1. monoclinic Sr2Si5N8 (Cc, #9): ML-DFT-r2SCAN maximum piezoelectric coupling k² for the thickness mode 0.17 %
2. monoclinic ZnAlTeSe (Cc, #9): ML-DFT-r2SCAN maximum piezoelectric coupling k² for the thickness mode 0.18 %
3. rhombohedral CuInIrO6 (R3, #146): ML-r2SCAN+U and HSE06 maximum piezoelectric coupling k² for the thickness mode 3.32 %
4. ZrZnNiF8 (I222): ML-r2SCAN and HSE06 maximum piezoelectric coupling k² for the thickness mode 0.08 %
5. Mg2PoO4 (P4122): ML-r2SCAN and PBEsol+U maximum piezoelectric coupling k² for the thickness mode 0.11 %
6. tetragonal AgAlGeS4 (I-4, #82): ML-DFT-r2SCAN maximum piezoelectric coupling k² for the thickness mode 0.73 %
7. tetragonal WOF4 (tungsten oxytetrafluoride) (I4, #79): ML-r2SCAN+rVV10 and r2SCAN maximum piezoelectric coupling k² for the thickness mode 11.14 %
8. cubic HfMg4S3O3 (P-43m, #215): ML-DFT-r2SCAN maximum piezoelectric coupling k² for the thickness mode 1.62 %
9. LaNd15O24 (C2): ML-DFT-r2SCAN maximum piezoelectric coupling k² for the thickness mode 0.03 %
10. tetragonal Zr4Co5As5 (I-4, #82): ML-DFT-r2SCAN maximum piezoelectric coupling k² for the thickness mode 0.11 %
11. Eu7At2F12 (P-6): ML-r2SCAN and HSE06 maximum piezoelectric coupling k² for the thickness mode 0.58 %
12. monoclinic AgSnSeO6 (Cc, #9): ML-r2SCAN and HSE06 maximum piezoelectric coupling k² for the thickness mode 1.46 %